A fitted model's guesses for possibly hypothetical materials:

When Pd₉ScCa₂ (P4/mmm, tetragonal) is calculated with ML-DFT-r2SCAN, the rigidity modulus is 43 GPa.
We ran ML-r²SCAN+rVV10 with HSE06 band edges on P4/nmm BaHBr(101) on P-43m Cu3TaS4(100) and found that its valence band offset of BaHBr with respect to Cu₃TaS₄ is -0.5 eV.
When a solid solution of hafnium in copper at a temperature of 400 K is calculated with ML-DFT-r2SCAN, the ΔG_seg (bulk → GB) is -0.9 eV.
We ran ML-r²SCAN with HSE06 band edges on YB12 on H-terminated diamond(111) (remark: this method failed a lab check) and found that its Schottky barrier Φn is 4.7 eV.
We ran ML-HSE06 with spin–orbit coupling on AlAs/In0.4375Ga0.5625As0.5625P0.4375 on InP(001) (remark: this method failed a lab check) and found that its valence band offset of AlAs with respect to In₀.₄₃₇₅Ga₀.₅₆₂₅As₀.₅₆₂₅P₀.₄₃₇₅ is -0.3 eV.
We ran ML-DFT-r2SCAN on Ti₃SiC₂ on an α-Ga₂O₃(112̄0) substrate and found that its interfacial energy is -4.6 J m-2.
When a neutral O vacancy in Y7Ta3O18 (P-1) (O-rich) is calculated with ML-DFT-r2SCAN, the E_form is 6.4 eV.
When YPuMnO7 (Fdd2) is calculated with ML-DFT-HSE06 (remark: without LO-TO splitting), the highest-frequency Γ mode without LO–TO splitting is 887 cm-1.